# Properties predicted by machine learning

Aea2 Si2CN4(100) on I4/mmm La2O2Te(101)
functional: ML-r2SCAN+rVV10 with HSE06 band edges
valence offset (film less substrate): -2.05 eV

Al3Re5GePd in P213
functional: ML-DFT (r2SCAN)
shear modulus: 82 GPa